SrPd4(PO4)6 (R-3) by ML-DFT (r2SCAN) (remark: without LO-TO splitting) => maximum zone-center phonon frequency (no LO-TO splitting) 1175 1/cm
In(NH3)F3 (Aem2), neutral In vacancy, In-rich by ML-r2SCAN+rVV10 => E_form 10.10 eV
junction between Hg0.5Zn0.5S0.4375Te0.5625 and CdS0.5625Se0.4375, strained to GaSb (001) by ML-HSE06 + SOC (remark: this method failed a lab check) => ΔE_v (Hg0.5Zn0.5S0.4375Te0.5625 relative to CdS0.5625Se0.4375) 0.80 eV
amorphous Sc0.8Ga0.2O1.5/GaN by ML-r2SCAN with hybrid band edges (remark: a learned potential made the glass; this method failed a lab check) => conduction-edge offset (Sc0.8Ga0.2O1.5 relative to GaN) 1.60 eV